Estimates, from a fitted model

Columns: ML-estimated Debye characteristic temperature [K]; ML-estimated mean atomic volume [Å³]; ML-estimated T_m [kelvins]; ML-estimated bulk modulus B [GPa]
Ce20In14K3 = 170 31.9 1300 38.3
KBa2AlGe2 = 200 32.7 1200 28.8
Sn1.7Fe0.3Cd = 200 23.1 660 61
V0.94Nb0.06 = 360 14.07 2000 171
LaPt0.94Si1.06 = 240 21.9 1900 132
CePd8Si4 = 280 15.39 1500 152
ZrCoP = 530 13.98 2100 188
Co6NW6 = 390 12.44 1900 348
C4LiRu = 520 10.26 1400 109
SrCu2As1.9Sb0.1 = 250 19.13 1300 66
Ru0.92I0.08S1.97 = 510 15.32 1700 172
MgNi2Sb2Sc = 340 18.46 1400 93
N13Sr = 260 14.78 440 19.4
CrHfTa = 270 17.46 2200 163
InNa3O3 = 370 14.89 1300 58
Bi2Cd2O7 = 330 13.55 1300 141